Formula & Space group & Functional & Remark & Predicted band gap [eV] \\
\hline
Pd-Al-Sn compound Pd6AlSn2 & #189 & ML-DFT (r2SCAN) & - & 0.00 \\
radium zinc arsenide (RaZn2As2) & #41 & ML-DFT (r2SCAN) & - & 0.45 \\
thulium nickel antimonide (TmNiSb) & #62 & ML-r2SCAN+rVV10 & 4f levels left out & 0.00 \\
BaAlOF3 & #14 & ML-DFT (r2SCAN) & - & 6.54 \\